Machine-learning estimates, not calculations

polar orthorhombic HfO2 in Pca21, F_i interstitial beside yttrium substituting for hafnium by ML-predicted HSE06 (remark: shallow levels aren't counted) => thermodynamic charge transition level (0/-1) from the valence band 1.18 eV